Machine-learning estimates, not calculations

Crystal & Space group & Case & Theory & Remark & Result \\
\hline
3C-SiC & F-43m & Au on Si's site next to B on Si's site & ML-predicted HSE06 & - & binding energy of the complex for Fermi energy at mid-gap (isolated defects minus complex) 0.07 eV \\
wurtzite GaN & P63mc & Y on Ga's site next to interstitial Cr & ML-estimated HSE06 & shallow levels aren't counted & ε(2+/+) − E$_{v}$ 1.7 eV \\
m-HfO$_{2}$ & - & B–Na complex (B$_{\mathrm{Hf}}$–Na$_{\mathrm{Hf}}$) & ML-predicted HSE06 & shallow levels aren't counted & ε(-/2-) − E$_{v}$ 1.28 eV \\
AlN & - & B–Cr complex (B$_{\mathrm{Al}}$–Cr$_{\mathrm{i}}$) & ML-HSE06 & - & binding energy of the complex for (B$_{\mathrm{Al}}$–Cr$_{\mathrm{i}}$) (q = 0) formed from B$_{\mathrm{Al}}$ (q = 0) + Cr$_{\mathrm{i}}$ (q = 0) (isolated defects minus complex) 1.26 eV \\
β-Ga2O3 & C2/m & P on Ga's site next to interstitial Na & ML-HSE06 & - & binding energy of the complex for Fermi energy at mid-gap (isolated defects minus complex) -0.58 eV \\
BN & F-43m & F on N's site next to Ga on B's site & ML-predicted HSE06 & - & binding energy of the complex for (F$_{\mathrm{N}}$–Ga$_{\mathrm{B}}$) (q = -1) formed from F$_{\mathrm{N}}$ (q = -1) + Ga$_{\mathrm{B}}$ (q = 0) (isolated defects minus complex) 2.32 eV \\
θ-Al$_{2}$O$_{3}$ & C2/m, monoclinic & Br–N complex (Br$_{\mathrm{O}}$–N$_{\mathrm{i}}$) & estimated HSE06 & shallow levels aren't counted & ε(3+/2+) − E$_{v}$ 0.17 eV \\
ordered Hf$_{0.5}$Zr$_{0.5}$O$_{2}$ & Pc, monoclinic & Li–Si complex (Li$_{\mathrm{Zr}}$–Si$_{\mathrm{Hf}}$), an ordered alloy & ML-predicted HSE06 & shallow levels aren't counted & ε(-/3-) − E$_{v}$ 1.79 eV \\